# Values estimated by a neural network for real and hypothetical materials (not simulated directly)

ML-r2SCAN+rVV10 run on KAgSn2Br6 (potassium silver tin bromide) (No. 1) finished: electron effective mass m* = 0.96 mₑ
ML-r2SCAN+rVV10 run on Mn2TaPd4 intermetallic (No. 139) finished: formation energy from the elements = -0.39 eV atom⁻¹